Output of a DFT surrogate for materials that may not exist (not first-principles results).

Ta₈Ni₄As₂₁P₇ (Cmmm) by ML-r2SCAN+rVV10 -> resistivity times mean free path along worst axis 102 ×10⁻¹⁶ Ω m²
Ba₃Mg₇In₂ (P2/m) by ML-r²SCAN -> resistivity times mean free path along worst axis 40.0 ×10⁻¹⁶ Ω m²
GdPdPb (P6₃/mmc) by ML-r²SCAN -> resistivity times mean free path along worst axis 20.9 ×10⁻¹⁶ Ω m²
Sr₂RhInGa (P4/mmm) by ML-r²SCAN -> resistivity times mean free path along worst axis 32.6 ×10⁻¹⁶ Ω m²
Rh₈PSb₂ (C2/m) by ML-r²SCAN -> resistivity times mean free path along worst axis 22.2 ×10⁻¹⁶ Ω m²
BaCaF₂ (R3̄m) by ML-r²SCAN -> resistivity times mean free path along worst axis 218 ×10⁻¹⁶ Ω m²
Eu₂AlTe₄Ga₃ (P4̄m2) by ML-r²SCAN -> resistivity times mean free path along worst axis 355 ×10⁻¹⁶ Ω m²
BaScGe2BiSb (P2/m) by ML-r2SCAN+rVV10 -> resistivity times mean free path along worst axis 69 ×10⁻¹⁶ Ω m²
Ca₂AlNi₂Rh (C2/m) by ML-r²SCAN -> resistivity times mean free path along worst axis 27.2 ×10⁻¹⁶ Ω m²
Au₃Pd₁₂Sn (P4/mmm) by ML-r²SCAN -> resistivity times mean free path along worst axis 12.8 ×10⁻¹⁶ Ω m²
Y₅SnS₄ (I4/m) by ML-r²SCAN -> resistivity times mean free path along worst axis 20.2 ×10⁻¹⁶ Ω m²
SrAu₃BSi (Pmmn) by ML-r²SCAN -> resistivity times mean free path along worst axis 31.2 ×10⁻¹⁶ Ω m²
Ba₇Ir₁₂B₁₂ (R3̄m) by ML-r²SCAN -> resistivity times mean free path along worst axis 79 ×10⁻¹⁶ Ω m²
Zr2MnNb2P3 (I4/mmm) by ML-r²SCAN -> resistivity times mean free path along worst axis 26.5 ×10⁻¹⁶ Ω m²
La₂RuZn₃ (Pmm2) by ML-r²SCAN -> resistivity times mean free path along worst axis 22.6 ×10⁻¹⁶ Ω m²
Y₁₀Cu₂Pd₅Ru₆ (Immm) by ML-r²SCAN -> resistivity times mean free path along worst axis 27.7 ×10⁻¹⁶ Ω m²
Y2Ir2Ge3 (P4bm) by ML-r²SCAN -> resistivity times mean free path along worst axis 37.5 ×10⁻¹⁶ Ω m²
Y₄Ti₂Zn₉SiP₂Ru₃ (P1) by ML-r²SCAN -> resistivity times mean free path along worst axis 52 ×10⁻¹⁶ Ω m²
Ba₈Sr₄Yb₆Bi₁₅ (P6̄m2) by ML-r2SCAN+rVV10 -> resistivity times mean free path along worst axis 342 ×10⁻¹⁶ Ω m²
TaB₃ (C2/m) by ML-r²SCAN -> resistivity times mean free path along worst axis 15.5 ×10⁻¹⁶ Ω m²
HfMg₄Nb₆ZnNi₂₇Pd (I4/mmm) by ML-r²SCAN -> resistivity times mean free path along worst axis 69 ×10⁻¹⁶ Ω m²
Cu₂MnGaO₆ (R3) by ML-r2SCAN+U -> resistivity times mean free path along worst axis 119 ×10⁻¹⁶ Ω m²
SnAg7Zn4 (P-1) by ML-r²SCAN -> resistivity times mean free path along worst axis 16.0 ×10⁻¹⁶ Ω m²
CrFe₂GaN (C2/m) by ML-r²SCAN -> resistivity times mean free path along worst axis 28.5 ×10⁻¹⁶ Ω m²